Approximate values from a learned model for materials that may not exist (not first-principles results):

[ML-DFT-r2SCAN] Y10RhGa3 in P63/mmc: shear modulus G = 27.9 GPa
[ML-r2SCAN+rVV10] anhydrous carnotite (KUVO6): shear modulus G = 20.9 GPa
[ML-DFT-r2SCAN] B4 Ni2 Rh3 Sc2 in #111: shear modulus G = 94 GPa
[ML-DFT-r2SCAN] Ru3 Ta2 Y1 in #164: shear modulus G = 76 GPa
[ML-DFT-r2SCAN] Ca1 P4 Tc6 in #187: shear modulus G = 105 GPa
[ML-DFT-r2SCAN] In10Ni3Bi3 in Pmn21: shear modulus G = 20.5 GPa
[ML-DFT-r2SCAN] As2 In3 Na1 Se2 in #115: shear modulus G = 16.7 GPa
[ML-r2SCAN+D4] Cl4 Cu1 La1 in #229: shear modulus G = 13.2 GPa
[ML-r2SCAN+U] Ba3 Co2 O6 in #167: shear modulus G = 42.0 GPa
[ML-DFT-r2SCAN] F2 Na2 O8 Si1 U2 in #141: shear modulus G = 29.4 GPa
[ML-DFT-r2SCAN] Mo1 Nb2 Te4 in #147: shear modulus G = 43.6 GPa
[ML-r2SCAN+U] Y4ScCr3O12 in Aem2: shear modulus G = 97 GPa
[ML-r2SCAN+rVV10] Ba2 Hf1 O1 S3 in #58: shear modulus G = 33.2 GPa
[ML-DFT-r2SCAN] Cr1 Mn3 Sc2 in #5: shear modulus G = 51 GPa
[ML-r2SCAN+rVV10] Pd1 Rh1 Te4 in #10: shear modulus G = 26.7 GPa
[ML-DFT-r2SCAN] Ag2 La1 Mo4 O12 in #51: shear modulus G = 88 GPa
[ML-DFT-PBEsol] Bi2 Fe2 Pd1 Rh6 in #139: shear modulus G = 55 GPa
[ML-DFT-r2SCAN] Rh3Sb in C2/m: shear modulus G = 96 GPa
[ML-DFT-r2SCAN] Ag1 Ba2 Ir1 O6 in #194: shear modulus G = 28.0 GPa
[ML-DFT-r2SCAN] B1 Ru2 Zn1 in #63: shear modulus G = 115 GPa
[ML-DFT-r2SCAN] Ge1 Pt3 Se5 Te6 Zr4 in #8: shear modulus G = 15.6 GPa
[ML-DFT-r2SCAN] Y5AgS4 in I4/m: shear modulus G = 48.3 GPa
[ML-DFT-r2SCAN] TlDy2CuO4 in P-3m1: shear modulus G = 33.6 GPa
[ML-DFT-r2SCAN] Ge6 In1 Pd4 Pt5 Y2 in #35: shear modulus G = 44.1 GPa